This document contains no calculations or measurements, only machine-learned estimates of what each named method would give. Some random noise has been added.

ML-predicted HSE06 binding energy of the added interstitial for a vacancy decorated with three N on adjacent substitutional sites in diamond cubic silicon (Fd-3m, cubic) after capturing the palladium interstitial (remark: all defects neutral): 1.90 eV.
We report the ML-predicted r²SCAN bulk-to-interface segregation energy for an extra zirconium atom between lattice sites in the interfacial region of Ir₂Si/Ge (110) (remark: an idealized interface) as -3.2 eV.
In the ML-predicted HSE06 description of a Cl–Cr defect pair (Cl_O–Cr_i) in rhombohedral perovskite lanthanum aluminate, the binding energy for neutral defects (isolated defects minus complex) is about -0.1 eV.
This section concerns the TiN (001)/zinc blende-structured SiC (110) interface with 8.4 hydrogen atoms per square nanometre (remark: this method failed its lab check), whose interfacial work of separation (both surfaces relaxed, impurity retained by the one that binds it more strongly) in ML-predicted r²SCAN+rVV10 is about 0.8 J m-2.
Question: For tellurium occupying one Si site sitting between the Pd film and the Si (110) surface (remark: an idealized interface), what is the segregation energy per dopant atom in ML-predicted r²SCAN? Answer: -2.1 eV.
According to ML-predicted HSE06, the Eb (neutral pair from neutral constituents, positive = bound) for S_O-Li_i in rhombohedral AlLaO3 equals 0.5 eV.
For C on N's site next to vanadium on Si's site in beta-Si3N4 (P63/m), ML-predicted HSE06 gives the binding energy (positive if they attract) (between neutral defects) as 4.4 eV.
The table lists the ML-predicted HSE06 neutral-interstitial binding energy for the W_i defect trapped by the Sb3V complex in silicon as 2.0 eV.
Density functional theory with ML-predicted r²SCAN+rVV10 puts the relaxed film-substrate work of separation for Au (111) on WO₃ (001) with fluorine at an areal density of 8.3 nm^-2 between them (remark: this method failed a lab check: a work of adhesion's change between two substrates) at 0.5 J m-2.
